{"formula": "LaCuO2", "sg": "P6_3/mmc", "xc": "ML-r2SCAN shifted to the HSE06 gap", "energy at which direct absorption first reaches 1 per micrometre [eV]": 4.01}
{"formula": "melt-quenched amorphous Ge0.05Sb0.47S0.48", "xc": "ML-r2SCAN+rVV10", "remark": "a learned potential made the glass", "average coordination number": 2.6}